Surrogate-model predictions

[surrogate hybrid DFT (HSE06)] wurtzite GaN [P63mc], Li on Ga's site next to interstitial Cl (remark: shallow levels aren't counted): trap level E_t − E_v (+1/0) = 0.47 eV